Estimated by a model fitted to DFT

formula & theory & remark & work of separation [J/m²] \\
\hline
I-42d CaGeN2(110) on P-3m1 Pr2O2S(0001) & ML-predicted r2SCAN+rVV10 & - & 1.39 \\
BAs(110)/LaScO$_3$(001) & ML-predicted r2SCAN+rVV10 & - & 1.89 \\
I41/a SrMoO4(001) on I41/a BaMoO4(112) & ML-predicted r2SCAN+rVV10 & - & 0.89 \\
P213 CoSi(110) on I4/mmm Y2BiO2(001) & ML-predicted r2SCAN+rVV10 & - & 2.64 \\
P63/mmc Hf2S(10-10) on Pm-3m FeCo(110) & ML-predicted r2SCAN+rVV10 & - & 3.24 \\
Al(100)/SrGa$_4$(112) & ML-predicted r2SCAN+rVV10 & - & 1.49 \\
P63/mmc Cd(0001) on Cmcm Ta3N5(001) & ML-predicted r2SCAN+rVV10 & this method failed a lab check: work of separation & 0.95 \\
AuZn(110)/CoPt(100) & ML-predicted r2SCAN+rVV10 & - & 3.25 \\